Machine-learning estimates, not calculations

| crystal | theory | remark | work of separation [J/m^2] |
|---|---|---|---|
| hexagonal Pd2Si(0001) deposited on rhombohedral Bi2GeTe4(0001) | ML-estimated r2SCAN+rVV10 | this method failed a lab check: work of separation | 0.97 |
| trigonal IrGe4(10-10) deposited on fcc Cu(100) | ML-estimated r2SCAN+rVV10 | - | 2.44 |
| Cmcm CaAg(010) on Pnnm PtGe2(110) | ML-estimated r2SCAN+rVV10 | - | 1.92 |
| 413 MAX phase AlTi4N3(0001) deposited on tetragonal InGaSb2(001) [zincblende (100)] | ML-estimated r2SCAN+rVV10 | this method failed a lab check: work of separation | 2.93 |
| P42/mnm SnO2(100) on I41/amd GdVO4(100) | ML-estimated r2SCAN+rVV10 | - | 0.67 |
| tetragonal BaSrTi2O6(110) [perovskite (100)] deposited on kesterite Cu2ZnSnS4(001) | ML-estimated r2SCAN+rVV10 | - | 1.15 |
| fcc Cu(110) deposited on pyrite-type RuTe2(110) | ML-estimated r2SCAN+rVV10 | this method failed a lab check: work of separation | 1.91 |
| cubic HfRu(100) deposited on hexagonal HfB2(10-11) | ML-estimated r2SCAN+rVV10 | - | 4.55 |